PO<sub>2</sub> (Pmn2<sub>1</sub>), at 300 K by ML-DFT (r2SCAN) => lattice thermal diffusivity 1.5 mm²/s
NiVO<sub>4</sub> (I4<sub>1</sub>md), at 300 K by ML-r2SCAN+U => lattice thermal diffusivity 2.7 mm²/s